These calculated values have been blurred a little, so none is exact.

Evaluating the shift of the electron barrier for the In-doped a-Ti0.33Si0.67/Si contact (sample 3, dopant on Si site 4 in plane 2, with 4 Si neighbors) with approximate r²SCAN (VASP, relaxed) gives about 0.29 eV.
Approximate HSE06 (VASP, unrelaxed) puts the shift of the electron barrier for C for Si in the film (site 12, with 8 Ti and 1 Si as neighbours) at a contact of amorphous Ti0.50Si0.50 on Si, sample 18 at -0.05 eV.
Note that the approximate HSE06 + spin-orbit coupling shift of the electron barrier for the B-doped a-Ti0.50Si0.50/Si contact (sample 26, dopant on Si site 1 in plane 3, with 4 Si neighbors) is about 0.50 eV.
As for the As-doped a-Ti0.50Si0.50/Si contact (sample 17, dopant on Si site 1 in plane 2, with 4 Si neighbors), the shift of the electron barrier with approximate r²SCAN (VASP, relaxed) comes out at about -0.26 eV.
Going by approximate HSE06 (VASP, unrelaxed), the shift of the electron barrier for gallium substituted for silicon at site 3 (next to 2 Ge and 2 Si) in atomic plane 2 of wide sample 6 of an amorphous Ti0.50(Si,Ge)0.50 contact on Si0.5Ge0.5 should be about 0.24 eV.
Using approximate HSE06 + spin-orbit coupling, we find that the shift of the electron barrier for P for Si in plane 2 (site 2, with 4 Si as neighbours) at a contact of amorphous Co0.50Si0.50 on Si, sample 2 is about -0.40 eV.
The short answer is that the approximate HSE06 + spin-orbit coupling shift of the electron barrier for S for Si in plane 4 (site 8, with 4 Si as neighbours) at a contact of amorphous Ti0.50Si0.50 on Si, wide sample 9 is about -0.54 eV.
Within the approximate r²SCAN (VASP, relaxed) approximation, the shift of the electron barrier for Sn for Si in plane 4 (site 1, with 4 Si as neighbours) at a contact of amorphous Ti0.50Si0.50 on Si, sample 23 takes the value about -0.09 eV.
Here the shift of the electron barrier for Sn for Si in plane 2 (site 4, with 2 Ti and 3 Si as neighbours) at a contact of amorphous Ti0.50Si0.50 on Si, sample 23 is given by approximate r²SCAN (VASP, relaxed) as 0.02 eV.
